Formula  Method  Remark  Result
amorphous Si85Sc7Y8 oxide  ML-HSE06 hybrid DFT  a learned potential made the glass  estimated gap with tail states 6.0 eV
Ga7Te32Se61 glass (at.%)  ML-HSE06 hybrid DFT  a learned potential made the glass  estimated gap without tail states 1.5 eV